Cu(100)/single-layer SnS by ML-r²SCAN+rVV10 -> unrelaxed work of separation 1.10 J/m²
triclinic Ag<sub>18</sub>MnN<sub>6</sub>C<sub>5</sub>O<sub>18</sub> (#1) by ML-r2SCAN meta-GGA -> bulk modulus 56 GPa
tetragonal Pd (#141), dilute solid solution of molybdenum by ML-r2SCAN meta-GGA -> heat of solution from its element -0.79 eV
tetragonal InAl<sub>3</sub>Sb<sub>4</sub> (indium aluminum antimonide) (#121), (101) surface plane by ML-r²SCAN+rVV10 -> ionization potential 4.99 eV
amorphous La96Hf4 oxide by ML-r2SCAN meta-GGA (remark: a learned potential made the glass) -> static dielectric constant 26.6
SiTaON glass (29.6 at.% Si, 6.5 at.% Ta, 40.9 at.% O and 23 at.% N) by ML-r²SCAN with HSE06's shift (remark: a learned potential made the glass; this method failed a lab check) -> predicted Tauc gap 3.85 eV
triclinic MgGe<sub>2</sub>O<sub>5</sub> (#2), Fe<sub>Mg</sub> center by ML-HSE06 hybrid DFT (remark: further charges may be stable) -> transition level above valence band (+1/0) 2.66 eV
rhombohedral In<sub>2</sub>GaSbO<sub>6</sub> (#146) by ML-r²SCAN+U -> mean electron mass 0.68 electron masses
cubic Ta-Ni-Os compound Ta<sub>6</sub>NiOs (111) surface (#200) by ML-r2SCAN meta-GGA -> work function 3.85 eV
Te-Se-Ge glass (13 at.% Se and 7 at.% Ge, balance Te) by ML-r²SCAN+rVV10 (remark: a learned potential made the glass) -> density 5.49 g/cm³
P63/mmc Ti3SiC2(0001) on P31c Ge3N4(10-10) by ML-r²SCAN+rVV10 (remark: this method failed a lab check) -> work of separation 4.36 J/m²
lithium uranium selenide Li8USe6 (R-3) by ML-r²SCAN+U and PBEsol+U -> electronic permittivity 5.15